Neural-network predictions:

ML-HSE run on Li4HfGeO6 [Fmm2] finished: predicted band-gap energy = 5.79 eV
ML-HSE run on Ca3Sc2Bi3 [P6_3/mcm] finished: predicted band-gap energy = 0.00 eV
ML-HSE run on Ra2SrGe3Ir7O21 [C2/m] finished: predicted band-gap energy = 0.00 eV
ML-HSE run on RbSr2AsI2 [P6_3/mmc] finished: predicted band-gap energy = 2.05 eV
ML-HSEsol run on In18SiSb6S35 [Pm] finished: predicted band-gap energy = 1.07 eV
ML-HSE run on Ge8Sb6Fe8Te9 [P312] finished: predicted band-gap energy = 0.48 eV
ML-HSE run on Cd3BeTe4 [I-42m] finished: predicted band-gap energy = 2.06 eV
ML-HSE run on LiBaCr2O6(OH) [Ama2] finished: predicted band-gap energy = 3.65 eV
ML-HSE run on Tm2CTe [P63/mmc] (remark: 4f levels left out) finished: predicted band-gap energy = 0.00 eV
ML-HSE run on NiZn7Sc4Ti8Ta4O40 [P2] finished: predicted band-gap energy = 4.28 eV
ML-HSE run on Cd3Fe2GeS8 [Aem2] finished: predicted band-gap energy = 2.43 eV
ML-HSE run on La2ZrTe5 [Pnma] finished: predicted band-gap energy = 0.80 eV
ML-HSE run on B12H16Cl4N2Pd [C2/m] finished: predicted band-gap energy = 3.26 eV
ML-HSE run on Co2NbSe3 [P2_1/m] finished: predicted band-gap energy = 0.00 eV
ML-HSE run on Ag3Cr4Te8 [Imm2] finished: predicted band-gap energy = 0.00 eV
ML-HSE run on RbLaTh2O6 [P2_1/m] finished: predicted band-gap energy = 4.90 eV